Machine-learning estimates, not calculations

| Formula | Symmetry | Case | Functional | Remark | Result |
|---|---|---|---|---|---|
| HfO2 | Pca21 | Cd on Hf's site next to Fe on Hf's site | surrogate HSE06 | shallow levels aren't counted | -3/-4 ionization level above the VBM 3.74 eV |
| diamond cubic Si | No. 227 | vanadium interstitial neighboring a Ni interstitial | ML-DFT-HSE06 | shallow levels aren't counted | trap level Et − Ev (+/2+) 0.29 eV |
| beta-Si3N4 | P63/m | carbon atom occupying a silicon site next to scandium substituting for silicon | ML-HSE06 | - | complex binding energy for total charge -1 0.57 eV |
| monoclinic ZrO2 | P21/c | Nb on Zr's site next to Nb on Zr's site | surrogate HSE06 | shallow levels aren't counted | transition level above valence band (0/-1) 4.4 eV |
| SiGe | - | Sr(i), q = +2, ordered zinc-blende | ML-predicted HSE06 | - | migration barrier 1.61 eV |
| 4H-SiC | - | Mn interstitial beside Cl replacing a C atom | estimated HSE06 | shallow levels aren't counted | +2/+1 charge-state transition energy above the VBM 2.14 eV |
| rutile GeO2 | P42/mnm | complex of Be replacing a Ge atom and Se substituting for O | ML-HSE06 | - | binding energy (positive if they attract) (between neutral defects) 2.64 eV |
| α-quartz SiO2 | - | C occupying one Si site and a single Sr atom replacing Si on neighbouring sites | estimated HSE06 | - | pair binding energy for a Fermi level at the conduction band's bottom 1 eV |
| YF3 | Pnma | Ta migration by the interstitial mechanism, orthorhombic, charge +3 | estimated HSE06 | - | rate-limiting migration barrier 1.94 eV |
| wurtzite ZnO | - | La at a site normally held by Zn adjacent to Ta occupying one Zn site | ML-HSE06 | - | energy lowering upon pairing, La_Zn(+1) + Ta_Zn(+1) + e⁻ → La_Zn–Ta_Zn(+1) -0.2 eV |
| diamond-cubic Ge | Fd-3m | 1NN complex of Bi at a site normally held by Ge with O on the Ge sublattice | estimated HSE06 | - | binding energy (positive if they attract) (Bi_Ge(+1) + O_Ge(-2) → Bi_Ge–O_Ge(-1)) 1.61 eV |
| HfZrO4 | Pc | substitutional Li on the Hf sublattice next to N substituting for O, an ordered alloy | estimated HSE06 | - | energy released by the reaction Li_Hf(-1) + N_O(+3) → Li_Hf–N_O(+2) 3.93 eV |
| Al2O3 | - | Co in interstitial configuration, q = 0, corundum | ML-r2SCAN | - | rate-limiting migration barrier 1.71 eV |
| tetragonal SrTiO3 | - | K on the Sr sublattice and a single Sn atom replacing Sr side by side | ML-HSE06 | - | binding energy for E_F pinned at the conduction band's bottom -0.05 eV |
| InGaZnO4 | P2/m | interstitial platinum diffusion, ordered crystalline, charge +4 | surrogate r2SCAN | - | rate-limiting migration barrier 1.85 eV |
| bulk 2H-MoS2 | - | interstitial Sc atom in charge state +1 | ML-estimated HSE06 | - | energy barrier for diffusion (excluding formation) 1.39 eV |
| sinoite (Si2N2O) | - | Na on Si's site next to W on Si's site | ML-HSE06 | - | Fermi-level-dependent binding energy at the valence band's top 0.12 eV |
| wurtzite BeO | P63mc | Y on Be's site next to a vacancy of Be | ML-estimated HSE06 | - | pair binding energy (Y_Be(-1) + v_Be(-2) → Y_Be–v_Be(-3)) 0.08 eV |
| wurtzite GaN | P63mc | substitutional zinc on the gallium sublattice beside a Ba_Ga substitution | estimated HSE06 | - | complex binding energy for total charge +1 0.78 eV |
| rock-salt MgO | - | complex of substitutional Cl on the O sublattice and Ga substituting for Mg | ML-HSE06 | shallow levels aren't counted | depth of the +2/0 level below the CBM 1.53 eV |
| zinc-blende GaP | F-43m | B on Ga's site next to interstitial C | ML-HSE06 | - | binding energy for B_Ga(0) + C_i(+1) → B_Ga–C_i(+1) 1.18 eV |
| 2H-AlN | - | Ag on Al's site next to B on Al's site | surrogate HSE06 | shallow levels aren't counted | 0/-1 thermodynamic level below the CBM 4.32 eV |
| TaC | Fm-3m | Mg substituting Ta and migrating via a Ta vacancy, rock-salt | ML-predicted r2SCAN | - | migration barrier 4.78 eV |
| zinc-blende CdTe | - | +2 state of C_Te–V_Te pair | estimated r2SCAN | - | migration enthalpy 1.41 eV |